At the ML-r2SCAN+rVV10 level, tetragonal CaSn4SeO4 (space group No. 87) shows an ε_s of 19. According to ML-r2SCAN+rVV10, amorphous Sn0.52Zn0.24Mg0.24O1.52 (remark: a learned potential made the glass) has a ρ of 5.8 g/cm³. At the ML-r2SCAN level, orthorhombic zirconium trialuminide (space group No. 62) shows a modulus of rigidity (G) of 76 GPa. According to ML-r2SCAN+rVV10 with HSE06 band edges, Zn (0001) bonded to lithiophosphate-type Li3PO4 (010) has an E_c − E_F at the interface of 4.3 eV. At the ML-r2SCAN and PBEsol+U level, triclinic SrGe2O4 (space group No. 2) shows an ε_∞ of 3.8. According to ML-r2SCANh, monoclinic CsSrSiO4H (space group No. 4) has an ε_∞ of 2.7. According to ML-r2SCAN+rVV10 with HSE06 band edges, arsenic substituting for selenium (As_Se) in monoclinic bismuth diselenide (space group No. 12) (in the growth that favours it most) (remark: further charges may be stable) has an E_form (E_F at midgap) of 1.1 eV. At the ML-r2SCAN+U level, the triclinic MgFeGe2O6(011) surface (space group No. 2) shows a surface formation energy of 0.9 J m⁻². According to ML-r2SCAN, the (10-1) surface of CuZnZrTe3 (space group C2/m) has a work function of 4.3 eV. According to ML-r2SCAN, monoclinic Ti3Ba2SiTe10 (space group No. 4) has a r2SCAN-calculated ε_inf of 13. At the ML model of a dielectric-dependent hybrid+SOC level, LaScO3/Na0.5Ag0.5TaO3 on KTaO3(001) (remark: this method failed a lab check) shows a VBO (first layer − the second layer) of -0.4 eV. According to ML-r2SCAN, the triclinic InYSi2O7(1-21) surface (space group No. 1) (from the bulk band edges) has a VBM depth below vacuum of 7.7 eV. According to ML-HSE06+SOC, an Al0.5625In0.4375As/In0.875Al0.125As0.6875P0.3125 heterostructure, (001) orientation, at the in-plane lattice constant of InP (remark: this method failed a lab check) has a CBO (second layer − the first layer) of -0.5 eV. At the ML-r2SCAN with hybrid band edges level, amorphous Lu0.7Si0.3O1.65 on Ge (remark: a learned potential made the glass; this method failed a lab check) shows an electron tunneling barrier of 3.2 eV. At the ML-HSE06 level, F on S's site in Sc3Tl2Mo5S20F5 (space group P-1) (remark: further charges may be stable) shows a trap level E_t − E_v (+1/0) of 1.1 eV. According to ML-r2SCAN, tetragonal NiAlBN (space group No. 129) (remark: without LO-TO splitting) has a highest-frequency Γ mode without LO–TO splitting of 1161 cm⁻¹.